Calculated results with some random noise added

We ran approximate HSE06 hybrid DFT on a vacant O site adjacent to a N substitutional on O in m-HfO2 (remark: the host may rearrange around N_O–v_O(+7); N_O–v_O(+7) may not be converged; N_O(+5) may not be converged) and found that its Eb (energy released on pairing) for (N_O-Va_O)^7+ from N_O^5+ + Va_O^2+ is -1.42 eV. We ran approximate HSE06 hybrid DFT on a Ta substitutional on Zr adjacent to a C substitutional on O in baddeleyite (ZrO2) and found that its Eb (energy released on pairing) for neutral pair from neutral constituents is 2.79 eV. We ran approximate HSE06 hybrid DFT on a Mg substitutional on Al adjacent to a Mg substitutional on Al in theta-Al2O3 and found that its Eb (energy released on pairing) for (Mg_Al-Mg_Al)^2- from Mg_Al^- + Mg_Al^- is -0.5 eV. We ran approximate HSE06 hybrid DFT on a P substitutional on Si adjacent to a C substitutional on O in α-quartz SiO2 (#154) and found that its Eb (energy released on pairing) for neutral pair from neutral constituents is 3.5 eV.